the Ca-Al compound Ca<sub>28</sub>Al<sub>11</sub> (Imm2, orthorhombic) was studied in ML-r²SCAN, where its Debye temperature T<sub>D</sub> equals 338 K.

Within ML-r²SCAN, the barium iron tin germanide Ba<sub>3</sub>Fe<sub>2</sub>SnGe (Imm2, orthorhombic) is found to have a Debye temperature T<sub>D</sub> of 175 K.

Within ML-r²SCAN, AgScSrSe<sub>2</sub>S (Cmcm, orthorhombic) is found to have a Debye temperature T<sub>D</sub> of 280 K.

the sodium cobalt oxide NaCoO<sub>2</sub> (Pmmn, orthorhombic) was studied in ML-r²SCAN+U, where its Debye temperature T<sub>D</sub> equals 670 K.

CuGeF<sub>6</sub> (C2/c, monoclinic) was studied in ML-r²SCAN, where its Debye temperature T<sub>D</sub> equals 372 K.

Within ML-r²SCAN+U, the calcium yttrium molybdenum oxide Ca<sub>2</sub>YMoO<sub>6</sub> (C2/m, monoclinic) is found to have a Debye temperature T<sub>D</sub> of 549 K.

Mg<sub>4</sub>TeSe<sub>2</sub>S (I-42m, tetragonal) was studied in ML-r²SCAN, where its Debye temperature T<sub>D</sub> equals 259 K.

the Ba-Sr-V-Sn compound Ba<sub>2</sub>SrV<sub>2</sub>Sn<sub>2</sub> (Immm, orthorhombic) was studied in ML-r²SCAN, where its Debye temperature T<sub>D</sub> equals 188 K.

Th<sub>4</sub>GeBiTe<sub>2</sub> (P2/m, monoclinic) was studied in ML-r²SCAN+rVV10, where its Debye temperature T<sub>D</sub> equals 206 K.

Within ML-r²SCAN+rVV10, the barium strontium aluminum antimonide BaSr<sub>2</sub>Al<sub>2</sub>Sb<sub>4</sub> (C2/m, monoclinic) is found to have a Debye temperature T<sub>D</sub> of 203 K.

the lead palladium fluoride PbPdF<sub>4</sub> (R3m, rhombohedral) was studied in ML-r²SCAN+rVV10, where its Debye temperature T<sub>D</sub> equals 219 K.

Within ML-r²SCAN, the zirconium manganese carbide Zr<sub>2</sub>Mn<sub>6</sub>C (Fm-3m, cubic) is found to have a Debye temperature T<sub>D</sub> of 433 K.

Within ML-r²SCAN+rVV10, B18H12N6NiS4 (P-1) is found to have a Debye temperature T<sub>D</sub> of 402 K.

Within ML-r²SCAN, the gadolinium bismuth oxide Gd<sub>2</sub>Bi<sub>2</sub>O<sub>7</sub> (Fd-3m, cubic) is found to have a Debye temperature T<sub>D</sub> of 358 K.

BaRhMoN (P21/c) was studied in ML-r²SCAN, where its Debye temperature T<sub>D</sub> equals 264 K.

Within ML-r²SCAN, Ca<sub>2</sub>Ag<sub>4</sub>Ge<sub>3</sub>Sn (P-4m2, tetragonal) is found to have a Debye temperature T<sub>D</sub> of 197 K.